{"formula": "Hf4As3Bi", "sg": "No. 38", "xc": "ML-r²SCAN", "reflectivity at the dip [%]": 42.8}
{"formula": "V2Fe5Pt12Rh5", "sg": "No. 65", "xc": "ML-r²SCAN", "reflectivity at the dip [%]": 66.3}
{"formula": "CsMn(CIn)3", "sg": "No. 225", "xc": "ML-r²SCAN", "reflectivity at the dip [%]": 31.3}
{"formula": "ScGa4Zn8", "sg": "I4/mmm", "xc": "ML-r²SCAN", "reflectivity at the dip [%]": 68.7}